Surrogate-model predictions

With ML-predicted HSE06, we obtain for one Cd atom in place of a host C atom immediately neighbouring the Ti_C substitutional defect in 3C-SiC [F-43m] a neutral-state association energy of 1.22 eV.
Calculations on an extra, interstitial C atom next to a K atom at an interstitial site in monoclinic HfO2 [P21/c] with ML-HSE06 yield a binding energy (positive if they attract) (Fermi level at the host's own trapped hole's level) of -0.58 eV.